A machine-learned model estimated all of the following values to approximate the stated functional; they are not calculations or measurements. Some random noise has been added.

Entry for an extra Zr atom between lattice sites in the first coordination shell of substitutional Ga on the Si site in Si (Fd-3m): surrogate HSE06 neutral binding energy (referenced to the two isolated neutral defects, positive if pairing is favoured) = 2.2 eV.
Note that the surrogate HSE06 binding energy (cost of moving the two defects far apart, all species neutral) for the Cr_Si substitutional defect adjacent to one S atom in an interstitial position in SiGe, ordered as zinc blende (the real alloy is random) is 1.6 eV.
The surrogate HSE06 binding energy (neutral pair relative to its separate neutral parts, positive if bound) for the first-neighbour pair formed by the S_i defect and the Pd-on-Ge substitution in SiGe is 1.27 eV.
Modelling the Re_Si substitutional defect paired with the Mn-on-Si substitution at nearest-neighbour distance in SiGe with surrogate HSE06, one finds that the neutral complex binding energy is 0.6 eV.
Checked the surrogate HSE06 binding energy for Ge (Fd-3m) with a single vacancy sitting right next to an interstitial Mn atom (remark: all defects neutral) and got 3.30 eV.
Method: surrogate HSE06; property: neutral-interstitial binding energy; structure: the complex formed when a single Ni interstitial joins the vacancy-dopant cluster Al4V in Si (Fd-3m); value: 1.8 eV.
The predicted defect-pair binding energy (all species neutral, positive for attraction) for a complex of Ag at a site normally held by Si and the B_i defect at nearest-neighbour separation in SiGe, ordered as zinc blende (the real alloy is random), using surrogate HSE06, is 2.9 eV.
The surrogate HSE06 prediction for the interstitial trapping energy of the dopant-decorated vacancy C3V in Si (Fd-3m) after capturing an interstitial Al atom (remark: all defects neutral) is 6.2 eV.
Modelling germanium containing interstitial Fe attached to a vacancy whose nearest neighbours include three As with surrogate HSE06, one finds that the incremental binding energy (separate cluster and interstitial minus the combined complex, all neutral) is 2.98 eV.
Entry for the 1NN complex of C at an interstitial site with Na on the Si sublattice in SiGe: surrogate HSE06 pair binding strength (energy by which the neutral pair lies below its separate neutral constituents) = 2.9 eV.
Next is the Ni_i defect held at a dopant-vacancy complex of composition C4V in Ge (remark: all defects neutral), where surrogate HSE06 puts the incremental interstitial binding energy at 1.6 eV.
With exchange and correlation described by surrogate HSE06, the interstitial trapping energy for the defect in Ge made by adding the O_i defect to a vacancy with three P on neighbouring lattice sites (remark: all defects neutral) is 1.3 eV.
Entry for the S_i defect in the first coordination shell of the Al_i defect in SiGe (F-43m): surrogate HSE06 complex binding energy (sum of the two neutral formation energies minus that of the neutral pair) = 1.4 eV.
